# Surrogate-model predictions for known or invented materials

| Formula | Theory | Remark | φ_Bn [eV] |
|---|---|---|---|
| Ti(10-10)/InGaAs₂(001) [zincblende (100)] Schottky contact | ML-r2SCAN+rVV10 with HSE06 band edges | this method failed a lab check | 0.14 |
| Nb₂Se(001)/Hf₃N₄(101) [Pnma] Schottky contact | ML-r2SCAN+rVV10 with HSE06 band edges | this method failed a lab check | 0.44 |
| Pnma Ni3B(010) on F-43m GaN(110) | ML-r2SCAN+rVV10 with HSE06 band edges | this method failed a lab check | 1.03 |
| TbAs(100)/Pb₂O₃(100) Schottky contact | ML-r2SCAN+rVV10 with HSE06 band edges | this method failed a lab check; 4f levels left out | 0.38 |
| MgB₂(10-10)/zinc-blende BN(100) Schottky contact | ML-r2SCAN+rVV10 with HSE06 band edges | this method failed a lab check | 3.15 |
| P4/mmm PdHg(101) on P63/mmc MoTe2(0001) | ML-r2SCAN+rVV10 with HSE06 band edges | this method failed a lab check | 0.35 |
| ScAs(100)/cubic C(100) Schottky contact | ML-r2SCAN+rVV10 with HSE06 band edges | this method failed a lab check | 4.35 |
| PtSi(101)/Ag₂SiO₃(011) Schottky contact | ML-r2SCAN+rVV10 with HSE06 band edges | this method failed a lab check | 0.51 |
| CoAl(110)/monoclinic Sb₂Se₃(001) Schottky contact | ML-r2SCAN+rVV10 with HSE06 band edges | this method failed a lab check | 0.14 |
| Ti₃AlC₂(0001)/Ga₂Se₃(010) Schottky contact | ML-r2SCAN+rVV10 with HSE06 band edges | this method failed a lab check | 0.67 |
| W₂C(111)/ZnTe(100) Schottky contact, lattice match 2 | ML-r2SCAN+rVV10 with HSE06 band edges | this method failed a lab check | 1.28 |
| TiTe₂(0001)/BeO(0001)B Schottky contact, lattice match 2 | ML-r2SCAN+rVV10 with HSE06 band edges | this method failed a lab check | 5.58 |
| SrSn(111)/Ag₃AsS₃(11-20) Schottky contact | ML-r2SCAN+rVV10 with HSE06 band edges | this method failed a lab check | 0.78 |
| Fm-3m Pd(111) on F-43m BN(110) | ML-r2SCAN+rVV10 with HSE06 band edges | this method failed a lab check | 3.14 |
| FeCo(110)/TbPO₄(100) Schottky contact | ML-r2SCAN+rVV10 with HSE06 band edges | this method failed a lab check; 4f levels left out | 3.39 |
| Li(100)/Ba₂SnO₄(001) Schottky contact | ML-r2SCAN+rVV10 with HSE06 band edges | this method failed a lab check | 0.28 |
| Fm-3m Ca(111) on P63mc BeO(0001)A | ML-r2SCAN+rVV10 with HSE06 band edges | this method failed a lab check | 3.93 |
| HfRu(110)/ZnO(11-20) Schottky contact | ML-r2SCAN+rVV10 with HSE06 band edges | this method failed a lab check | -0.10 |
| P63/mmc Er(10-11) on Fm-3m CdO(100) | ML-r2SCAN+rVV10 with HSE06 band edges | this method failed a lab check; 4f levels left out | -1.05 |
| Mo₂GaC(0001)/BaSnF₆(11-20) Schottky contact | ML-r2SCAN+rVV10 with HSE06 band edges | this method failed a lab check | 0.91 |
| TiAl₃(001)/cubic ZnS(110) Schottky contact | ML-r2SCAN+rVV10 with HSE06 band edges | this method failed a lab check | 1.11 |
| NbB(111)/Cu₂HgSiSe₄(010) Schottky contact | ML-r2SCAN+rVV10 with HSE06 band edges | this method failed a lab check | 0.17 |
| Nb₅Si₃(101)/B₂O₃(10-11) Schottky contact, lattice match 2 | ML-r2SCAN+rVV10 with HSE06 band edges | this method failed a lab check | 2.88 |
| Ag(100)/AgCd₂GaS₄(100) Schottky contact | ML-r2SCAN+rVV10 with HSE06 band edges | this method failed a lab check | 0.72 |
| Pnma Co2Si(001) on Pca21 ZrO2(100) | ML-r2SCAN+rVV10 with HSE06 band edges | this method failed a lab check | 1.46 |
| Nb₃Ge(100)/YScO₃(100) Schottky contact | ML-r2SCAN+rVV10 with HSE06 band edges | this method failed a lab check | 2.06 |
| I41/amd MoB(001) on R-3m Ge4As2Te7(0001) | ML-r2SCAN+rVV10 with HSE06 band edges | this method failed a lab check | 0.01 |
| Fd-3m ScNi2(110) on C2/m As2Te3(100) | ML-r2SCAN+rVV10 with HSE06 band edges | this method failed a lab check | 0.23 |
| AlB₂(10-11)/Sc₂Se₃(001) Schottky contact | ML-r2SCAN+rVV10 with HSE06 band edges | this method failed a lab check | 0.23 |
| Pnma CoB(210) on P42/mcm AgTaF6(001) | ML-r2SCAN+rVV10 with HSE06 band edges | this method failed a lab check | 2.57 |
| HfRu(110)/CaGa₄O₇(100) Schottky contact | ML-r2SCAN+rVV10 with HSE06 band edges | this method failed a lab check | 0.55 |
| I41/amd YSi2(001) on R-3m B6As(10-11), fit 2 | ML-r2SCAN+rVV10 with HSE06 band edges | this method failed a lab check | 1.40 |